# Properties predicted by machine learning for possibly hypothetical materials (not calculations)

KBiO3 (potassium bismuthate) in No. 140 by ML-r²SCAN → universal anisotropy factor AU 0.49
LaSrRh2Ga4 in Amm2 by ML-r²SCAN → universal anisotropy factor AU 1.95
La3Sc21U4Ge8Se12 in C2/m by ML-r²SCAN → universal anisotropy factor AU 0.37
LaMgGa2In2 in P-3m1 by ML-r²SCAN → universal anisotropy factor AU 1.22
HfTi2Ni9 in P4/mmm by ML-r²SCAN → universal anisotropy factor AU 0.33
Zr2Ti10Nb3Sn5 intermetallic in No. 123 by ML-r²SCAN → universal anisotropy factor AU 1.31
TbTiNb3Mo4Rh3 in P4/mmm by ML-r²SCAN → universal anisotropy factor AU 0.43
Sc2V6Cd8Ge6Au in No. 63 by ML-r²SCAN → universal anisotropy factor AU 0.220
CMn2Se2 in No. 139 by ML-r²SCAN → universal anisotropy factor AU 4.7
HfRh2B5 in I4/mmm by ML-r²SCAN → universal anisotropy factor AU 0.34
La2Co4Ge3O in No. 99 by ML-r²SCAN → universal anisotropy factor AU 0.49
Ba2Se6BSi in No. 166 by ML-r²SCAN → universal anisotropy factor AU 1.57
zirconium titanium zinc nitride Zr2TiZnN in No. 123 by ML-r²SCAN → universal anisotropy factor AU 0.40
Ba6As3Pd2 in No. 198 by ML-r2SCAN+rVV10 → universal anisotropy factor AU 0.265
Bi6RuGa intermetallic in No. 200 by ML-r²SCAN → universal anisotropy factor AU 1.16
RbScAl2Te2O11 in No. 62 by ML-r²SCAN → universal anisotropy factor AU 0.70
Mn4Au2CIr in P-31m by ML-r²SCAN → universal anisotropy factor AU 0.217
Zr8Ga3Ag intermetallic in No. 123 by ML-r²SCAN → universal anisotropy factor AU 2.18
silver copper fluoride Ag2CuF5 in No. 55 by ML-r²SCAN → universal anisotropy factor AU 1.22
Y3IrCu3MgGe in No. 174 by ML-r²SCAN → universal anisotropy factor AU 0.73
Cr2Si2Ge2PdW in No. 99 by ML-r²SCAN → universal anisotropy factor AU 0.30
Sr2Ru2Cr2P in C2/m by ML-r²SCAN → universal anisotropy factor AU 1.28
Pu2Fe2Co9B4Ru3 in Pnma by ML-r²SCAN → universal anisotropy factor AU 0.119
OH in No. 164 by ML-r2SCAN+rVV10 → universal anisotropy factor AU 2.21